Estimated by a model fitted to DFT

When Cl(O) diffusing via V(O) carrying total charge +1 in SrTiO3 in I4/mcm (tetragonal) is calculated with surrogate r2SCAN, the migration energy is 1.94 eV.
When Al on Si's site next to interstitial F in 4H-SiC in P63mc is calculated with surrogate HSE06 (remark: shallow levels aren't counted), the 0/-2 thermodynamic level below the CBM is 1.55 eV.
When a Cu_i interstitial beside Y on the Zr site in baddeleyite (ZrO2) is calculated with ML-estimated HSE06 (remark: shallow levels aren't counted), the thermodynamic charge transition level (+2/+1) from the valence band is 0.76 eV.
When the Au_Ge-H_i pair in diamond-cubic Ge in Fd-3m is calculated with ML-estimated HSE06, the binding energy evaluated at mid-gap is 1.02 eV.
We ran ML-estimated r2SCAN on N_i(0) in Si in Fd-3m (diamond-cubic) and found that its migration barrier is 1 eV.
When the Lu_Al-Ti_Al pair in wurtzite AlN is calculated with ML-HSE06 (remark: shallow levels aren't counted), the location of ε(0/-1) above the valence band edge is 4.81 eV.
When a complex of Ta at the Al position and an interstitial vanadium atom in α-Al2O3 in R-3c, No. 167 is calculated with estimated hybrid DFT (HSE06) (remark: shallow levels aren't counted), the transition level above valence band (+5/+4) is 1.52 eV.
When one Cu atom in an interstitial position with Ti occupying one Si site as its nearest neighbour in Si2N2O in Cmc21 is calculated with estimated HSE06, the defect-pair binding energy for Ti_Si(-1) + Cu_i(-1) → Ti_Si–Cu_i(-2) is 0.21 eV.
When Nb migration by the vacancy mechanism in ZnSe in F-43m (zinc-blende, on Zn's site, paired with a vacancy of Zn, charge -1) is calculated with estimated HSE06, the migration barrier is 1.7 eV.
We ran surrogate r2SCAN on Mn migration by the interstitial mechanism in HfSiO4 in I41/amd (zircon-type, charge +2) and found that its activation energy for migration is 0.45 eV.
When the In_B-Sn_B complex in bulk hexagonal BN is calculated with surrogate HSE06, the binding energy of the -1 complex is 0.4 eV.
We ran estimated HSE06 on W on Hf's site next to interstitial Cu in polar orthorhombic HfO2 and found that its binding energy of the neutral pair is 1.17 eV.
We ran ML-estimated HSE06 on substitutional Nb on the Sn site directly beside substitutional C on the O site in rutile SnO2 (remark: shallow levels aren't counted) and found that its transition level above valence band (0/-1) is 2.84 eV.
We ran ML-predicted HSE06 on Be at an interstitial site next to Mo substituting for Y in bixbyite Y2O3 (remark: shallow levels aren't counted) and found that its +5/+4 charge-state transition energy above the VBM is 1.36 eV.
We ran surrogate HSE06 on the 1NN complex of a single Li interstitial with the P_Si substitutional defect in α-quartz SiO2 and found that its binding energy (positive if they attract) (between neutral defects) is 3.88 eV.
When a complex of a Si atom occupying a Ga site and a V_Ga vacancy in wurtzite GaN is calculated with ML-estimated HSE06 (remark: shallow levels aren't counted), the energy of the -1/-2 transition above the valence band top is 1.88 eV.